| Formula | Method | Remark | Hole barrier from the first layer into the second [eV] |
|---|---|---|---|
| In$_{0.25}$Ga$_{0.75}$As$_{0.3125}$Sb$_{0.6875}$/AlAsSb (Sb fraction 0.8125) heterostructure, pseudomorphic on In$_{0.25}$Ga$_{0.75}$Sb(001) | ML-HSE06 + SOC | this method failed a lab check | 0.41 |
| Si$_{0.9375}$Ge$_{0.03125}$Sn$_{0.03125}$/Sn heterostructure, pseudomorphic on Si$_{0.25}$Ge$_{0.75}$(001) | ML-HSE06 + SOC | this method failed a lab check | -0.73 |
| GaP/AlAsSb (Sb fraction 0.625) heterostructure, pseudomorphic on InP(110) | ML-HSE06 + SOC | this method failed a lab check | -0.27 |
| InGaSb (In fraction 0.3125)/InAlAs (In fraction 0.25) heterostructure, pseudomorphic on InAs(001) | ML-HSE06 + SOC | this method failed a lab check | 0.90 |
| Si/InAlP (In fraction 0.3125) heterostructure, pseudomorphic on In$_{0.2}$Ga$_{0.8}$As(110) | ML-HSE06 + SOC | this method failed a lab check | 0.65 |
| InGaP (In fraction 0.0625)/In$_{0.25}$Al$_{0.75}$As$_{0.3125}$P$_{0.6875}$ heterostructure, pseudomorphic on AlP(110) | ML-HSE06 + SOC | this method failed a lab check | 0.04 |
| InAlSb (In fraction 0.8125)/InAlSb (In fraction 0.4375) heterostructure, pseudomorphic on InSb(001) | ML-HSE06 + SOC | this method failed a lab check | 0.06 |
| In$_{0.4375}$Al$_{0.4375}$Ga$_{0.125}$As/Al$_{0.6875}$Ga$_{0.3125}$As$_{0.3125}$P$_{0.6875}$ heterostructure, pseudomorphic on GaAs(001) | ML-HSE06 + SOC | this method failed a lab check | 0.50 |